# A fitted model's guesses for real and hypothetical materials (not first-principles results)

Crystal & Space group & Theory & Lowest plasmon energy ħω_pl [eV] \\
\hline
Sc3Te2Se2 & C2/m, monoclinic & ML-r²SCAN+rVV10 & 1.8 \\